Estimates from a network trained on simulations for real and hypothetical materials (not calculations):

According to ML-RPBE, the (123) surface of Pd6Ir5Bi [Immm] has an adsorption energy of atomic hydrogen at the GGA-RPBE level of -0.45 eV.

At the ML-RPBE level, a Ge₄Rh₃(100) slab [Pnma] shows an adsorption energy of atomic hydrogen at the GGA-RPBE level of 0.00 eV.

At the ML model of the study of adsorption in HSE06+D4 (starting from r2SCAN's structures) level, an ordered Ba₀.₂₅Sr₀.₇₅LaScO₄(103) slab [P2₁2₁2₁] shows a F adsorption energy (HSE06+D4) of -0.85 eV.

At the ML-r²SCAN level, a CoLiO₁₂Pb₃SZn₄(131) slab [C2/m] shows a DFT-r2SCAN OH adsorption energy of 0.84 eV.

According to ML-r²SCAN, a B₄LiMg(112̄0) slab [P6/mmm] has a meta-GGA (r2SCAN) adsorption energy for *H of -1.08 eV.

According to an ML model of the study of adsorption in HSE06 (starting from r2SCAN's structures), an AgCRhSr₂(100) slab [P4/mmm] has a HSE06 ΔE_ads(Cl) of -2.70 eV.

According to an ML model of the study of adsorption in HSE06+D4 (starting from r2SCAN's structures), an Al₂CdTe₄(100) slab [I4̄] has an O adsorption energy (HSE06+D4) of 0.32 eV.

At the ML-r²SCAN level, an ordered Hf₀.₂₅Zr₀.₇₅Re₄Ge₄(101) slab [P4/mmm] shows a meta-GGA (r2SCAN) adsorption energy for *H of -0.84 eV.

At the ML model of the study of adsorption in HSE06 (starting from r2SCAN's structures) level, a PdSnTm(121) slab [Pnma] shows a HSE06 ΔE_ads(H) of -0.55 eV.

According to ML-r²SCAN, a Ba₂P₄SiTi(111) slab [F222] has a meta-GGA (r2SCAN) adsorption energy for *O of -1.13 eV.

According to ML-RPBE, a CdCo₂Tb₂(041) slab [Cmmm] has an adsorption energy of atomic hydrogen at the GGA-RPBE level of -0.62 eV.

At the ML-RPBE level, a CaSc₆Te₈(100) slab [Fm3̄m] shows a RPBE E_ad(CO) of -0.67 eV.